triclinic silver ditungstate (Ag2W2O7) [P-1], Ta(W) center; ML-r2SCAN with HSE06 band edges (remark: further charges may be stable); (0/−) CTL above the VBM: 0.62 eV
amorphous Ti65Si27H8 at 2.423 g/cm³; ML-r2SCAN+rVV10 (remark: a learned potential made the glass); E_form: -0.32 eV per atom